Learned estimates of DFT results for materials that may not exist (not calculations)

Cu$_{5}$O$_{4}$Tl$_{3}$ in P2$_{1}$/c
functional: ML-r²SCAN+U
Young's modulus: 23.5 GPa

Cu3SeTe in P63mc
functional: ML-r2SCAN
elastic constant (C12): 63 GPa

CrNi$_{12}$Pd$_{4}$V$_{7}$ in Pmm2
functional: ML-r2SCAN
largest spin moment within a sphere: 2.26 μB

Mn$_{2}$RhV$_{3}$ in P4/mmm
functional: ML-r2SCAN
lowest plasmon: 12.0 eV

La6SnAs2Te3 in C2/m
functional: ML-r²SCAN+rVV10
resistivity times mean free path: 30.4 ×10⁻¹⁶ Ω m²

Hf4IrGaN2 in P-6m2
functional: ML-r2SCAN
reflectance (650 nm): 55.3 %

Sb$_{2}$Se$_{3}$TeY$_{6}$ in C2/m
functional: ML-r2SCAN
interband ε2 (2 eV): 4.17

P$_{2}$Rb$_{2}$Te$_{8}$U in P$\bar{3}$
functional: ML-r²SCAN+U
magnetisation: 0.023 T

SrAsCr2O6 in P1
functional: ML-r²SCAN+U
electron density of states mass: 5.3 m_e

Sr$_{5}$Bi$_{4}$Al in P4/mmm, #123
functional: ML-r2SCAN
mean sound speed: 1.98 km/s

LiS$_{2}$Sc in R$\bar{3}$m
functional: ML-r2SCAN
hole polaron binding: 89 meV

BaBe2(TlO3)F3 in P63
functional: ML-r²SCAN shifted to the HSE06 gap
efficiency of an ideal solar cell 0.5 μm thick by direct absorption: 0.0 %

LaRu$_{2}$Si$_{3}$ in Cmcm
functional: ML-r2SCAN
lowest plasmon: 17.4 eV

KTb(CO3)2 in Amm2
functional: ML-r2SCAN
elastic constant (C12): 51 GPa

ClLi$_{4}$O$_{12}$Si$_{3}$Sm$_{3}$ in C2/m, T/K = 300
functional: ML-r2SCAN
median lifetime (heat carriers): 8.1 ps

C$_{4}$Mn$_{5}$Ta in C2/m
functional: ML-r2SCAN
Poisson ratio: 0.263